Task: estimate the ML model of a dielectric-dependent hybrid + SOC result for the interface of KTa0.75Nb0.25O3 with KTa0.5Nb0.5O3 on a (001) Ba0.5Pb0.5TiO3 substrate (remark: this method failed a lab check).
Answer: hole barrier from the first layer into the second -0.05 eV

Task: estimate the ML-r2SCAN result for Zn3Ni intermetallic (Pm-3m).
Answer: shear modulus 43.4 GPa